Task: estimate the ML-r2SCAN+rVV10 with HSE06 band edges result for monolayer MoSSe (Se side down) on Fe(110) (remark: this method failed a lab check).
Answer: Ec − EF at the interface 0.91 eV

Task: estimate the ML-r2SCAN+rVV10 result for rubidium thallium chloride (RbTl3Cl4) [No. 65].
Answer: formation energy per atom -1.44 eV/atom

Task: estimate the ML-r²SCAN result for Sr2Al25Ga3Fe8Rh12 [P4/mmm].
Answer: estimated Eg 0.00 eV

Q: What does ML-r2SCAN+rVV10 give for C24H18Br10O10 [No. 2]?
A: The estimated Eg is 3.21 eV.

Q: What does ML-r²SCAN give for crystalline AlTc on a-HfO2, with 2 interfacial O atoms per nm² (remark: a learned potential made the glass; this method failed a lab check)?
A: The effective metal work function is 4.24 eV.

Q: What does ML-r²SCAN give for the (11-21) surface of Tb2Tc3Ga intermetallic [No. 194]?
A: The adsorption energy E_ads of H at the r2SCAN level is -1.00 eV.

Q: What does ML-r2SCAN+rVV10 give for PSbSe3 [R-3] (at 300 K)?
A: The kL (no isotope scattering) is 1.19 W/(m K).

Task: estimate the ML-r²SCAN result for the Na–Se antisite pair in Na2Se2O7 [No. 2] (charge: 0).
Answer: swap energy ΔE_swap for two nearby atoms 3.88 eV

Q: What does ML-r2SCAN+rVV10 with HSE06 band edges give for Mo on Ge's site in GeMo2O8 [C2/m] (remark: further charges may be stable)?
A: The (+/0) thermodynamic transition level above the valence band edge is 2.76 eV.

Q: What does ML-HSE give for the (100) surface of bismuth oxide (BiO2) [No. 4] (from the bulk band edges)?
A: The ionization potential (IP) is 6.20 eV.

Task: estimate the ML-r2SCAN+rVV10 result for a Sn(101) contact to WSSe monolayer (S side down).
Answer: work of separation without relaxation 0.36 J/m2

Q: What does ML-r2SCAN with hybrid band edges give for a-Y0.7Sc0.3O1.09N0.27 on top of MoSe2 monolayer (remark: a learned potential made the glass; this method failed a lab check)?
A: The conduction band offset (Y0.7Sc0.3O1.09N0.27 minus MoSe2) is 2.64 eV.

Task: estimate the ML-r2SCAN+rVV10 result for amorphous InSnGaOx (In:Sn:Ga = 63:24:13) (remark: a learned potential made the glass).
Answer: formation energy per atom -1.80 eV/atom

Task: estimate the ML-r2SCAN+rVV10 result for Sb2O3(100) (valentinite type) covered by CuPd(110) (remark: this method failed a lab check).
Answer: ideal work of separation (W_sep) 0.80 J/m2

Q: What does ML-r²SCAN give for TaFe5Pt6 intermetallic [No. 65]?
A: The ħω_p is 4.68 eV.

Task: estimate the ML-r2SCAN+rVV10 result for a Ba3In2O6(001) (I4/mmm)/La2Si2O7(001) (P21/c) junction (remark: this method failed a lab check).
Answer: separation work 1.12 J/m2

Q: What does ML-r²SCAN give for rubidium sodium niobium oxide (RbNa2NbO4) [No. 11] (remark: without LO-TO splitting)?
A: The highest phonon wavenumber at q = 0 (without LO–TO splitting) is 841 cm⁻¹.

Q: What does ML-r2SCAN+rVV10 with HSE06 band edges give for an Y3Ge5(001) (Fdd2)/CaPdF6(01-12) (R-3) Schottky contact (remark: this method failed a lab check)?
A: The Ec − EF at the interface is 0.91 eV.

Task: estimate the ML-r²SCAN result for a neutral Rh monovacancy (V(Rh)) in lanthanum copper rhodium oxide (LaCu3Rh4O12) [No. 204] (μ_Rh at the Rh-rich limit).
Answer: E_f 3.08 eV

Task: estimate the ML-r²SCAN result for the (101) NaBiOSe surface [No. 129].
Answer: ionization potential (IP) 4.23 eV

Task: estimate the ML-r2SCAN+rVV10 result for a ScSe(100) (Fm-3m)/Ti3AlC2(0001) (P63/mmc) junction (remark: this method failed a lab check).
Answer: separation work 2.41 J/m2

Task: estimate the ML-r²SCAN result for SrIn2Ga intermetallic [No. 38].
Answer: formation energy per atom -0.41 eV/atom

Q: What does ML-r²SCAN give for amorphous SiO2/HfO2 with an oxide layer of U (remark: a learned potential made the glass; this method failed a lab check; the HfO2 is largely crystalline)?
A: The shift in threshold voltage is -0.257 V.

Task: estimate the ML-RPBE result for the (101) surface of Co2NiPt intermetallic [No. 131].
Answer: RPBE ΔE_ads(*S) -1.57 eV